ML estimates for known or invented materials (not first-principles results)

We ran ML-r²SCAN on an amorphous SiO2/HfO2 stack with an oxide layer whose cations are 75% terbium and 25% tantalum (remark: a learned potential made the glass; this method failed a lab check; the HfO2 is largely crystalline) and found that its threshold shift is -0.288 V. We ran ML-r2SCAN+rVV10 on amorphous 59ZnO–27SiO2–14SnO2 (mol%) (remark: a learned potential made the glass) and found that its formation energy is -2.06 eV/atom. We ran ML-r2SCAN+rVV10 on the Na (110)–Ti-terminated TiB2 (0001) interface (remark: this method failed a lab check) and found that its work of separation is 1.44 J/m². We ran ML-r²SCAN on the (0001) surface of Ni12AlO26 (R-3) and found that its surface energy is 0.14 J/m². We ran ML-r2SCANh on Be3AlPN6O4 (Ccce, #68) (remark: without LO-TO splitting) and found that its top optical phonon is 1395 cm⁻¹. We ran ML-r²SCAN on a CO2(01-12) slab (P3_121, #152) and found that its ionization potential is 9.29 eV. We ran ML-r²SCAN on Gd8Mg2VZn3Rh2 (Cm, #8) and found that its bulk modulus is 58 GPa. When V3Pd in contact with 3C-SiC (100) is calculated with ML-r2SCAN with HSE06 band edges (remark: this method failed a lab check), the electron barrier is 0.34 eV.